Estimates for ideal, clean interfaces

Q: What does estimated r2SCAN+rVV10 give for a tetragonal Cr5B3(112)/hexagonal Hf(10-11) stack?
A: The ideal work of separation is 5.04 J/m².

Task: estimate the estimated r2SCAN+rVV10 result for Cu(111) on a TaC(001) substrate (remark: this method has passed no lab check, and failed one on pairs that react).
Answer: ideal work of separation 2.5 J/m²

Q: What does estimated r2SCAN+rVV10 give for a cubic YSe(100)/β-W(100) stack?
A: The ideal work of separation is 2.19 J/m².

Q: What does estimated r2SCAN+rVV10 give for a fcc Co(100)/rhombohedral NaInS2(10-14) stack (remark: this method failed a lab check: work of separation)?
A: The ideal work of separation is 1.7 J/m².

Q: What does estimated r2SCAN+rVV10 give for Pt(001) on MoO2(010) (tugarinovite structure) (remark: this method has passed no lab check, and failed one on pairs that react)?
A: The ideal work of separation is 1.62 J/m².

Task: estimate the estimated r2SCAN+rVV10 result for a cubic AuZn(111)/face-centered cubic Ag(111) stack.
Answer: ideal work of separation 2.07 J/m²

Task: estimate the estimated r2SCAN+rVV10 result for a face-centered cubic Ag(100)/cubic Ir(100) stack.
Answer: ideal work of separation 3.34 J/m²

Q: What does estimated r2SCAN+rVV10 give for Na(110) on a CaSnO3(001) substrate (remark: this method failed a lab check: a work of adhesion's change between two substrates)?
A: The ideal work of separation is 1.33 J/m².

Task: estimate the estimated r2SCAN+rVV10 result for Pbcn V2C(010) on C2/c SrSiO3(11-1) (remark: this method failed a lab check: work of separation).
Answer: ideal work of separation 1.16 J/m²

Task: estimate the estimated r2SCAN+rVV10 result for a fcc Cu(100)/orthorhombic Ir2Si(010) stack.
Answer: ideal work of separation 4.2 J/m²

Task: estimate the estimated r2SCAN+rVV10 result for a B2 TiRe(100)/C15 PrMg2(111) stack.
Answer: ideal work of separation 3.48 J/m²

Task: estimate the estimated r2SCAN+rVV10 result for a rock-salt GdSb(100)/tetragonal Ta4N5(001) stack.
Answer: ideal work of separation 1.79 J/m²

Q: What does estimated r2SCAN+rVV10 give for a tetragonal PdHg(110)/fluorite-type NiSi2(111) stack?
A: The ideal work of separation is 2.14 J/m².

Task: estimate the estimated r2SCAN+rVV10 result for an α-Ta(110)/hexagonal CdSe(11-20) stack (remark: this method failed a lab check: work of separation).
Answer: ideal work of separation 2.14 J/m²

Task: estimate the estimated r2SCAN+rVV10 result for a tetragonal TiAl(101)/hexagonal MgB2(0001) stack.
Answer: ideal work of separation 5.18 J/m²

Task: estimate the estimated r2SCAN+rVV10 result for R-3m KDyS2(10-14) on F-43m VFeSb(110).
Answer: ideal work of separation 1.01 J/m²

Q: What does estimated r2SCAN+rVV10 give for an orthorhombic Ag3Sn(100)/WC-type ZrTe(11-20) stack?
A: The ideal work of separation is 1.33 J/m².

Task: estimate the estimated r2SCAN+rVV10 result for a MAX-phase Ti2AlN(0001)/trigonal Ti3O(0001) stack.
Answer: ideal work of separation 4.77 J/m²

Q: What does estimated r2SCAN+rVV10 give for a 1T-PtTe2(0001)/antifluorite Na2O(111) stack (remark: this method failed a lab check: work of separation)?
A: The ideal work of separation is 0.42 J/m².

Task: estimate the estimated r2SCAN+rVV10 result for Pd(001) on NbB(010) (CrB structure) (remark: this method has passed no lab check, and failed one on pairs that react).
Answer: ideal work of separation 4.85 J/m²

Q: What does estimated r2SCAN+rVV10 give for an orthorhombic SiSe2(010)/cubic ZrOS(100) stack?
A: The ideal work of separation is 0.69 J/m².

Q: What does estimated r2SCAN+rVV10 give for a β-PbF2(110)/tetragonal CdSnAs2(100) stack?
A: The ideal work of separation is 0.24 J/m².

Task: estimate the estimated r2SCAN+rVV10 result for a β-W(100)/β-Mn-type Mo3Al2C(100) stack.
Answer: ideal work of separation 5.61 J/m²

Q: What does estimated r2SCAN+rVV10 give for a tetragonal VNi3(001)/trigonal CaSb2O6(10-12) stack (remark: this method failed a lab check: work of separation)?
A: The ideal work of separation is 3.18 J/m².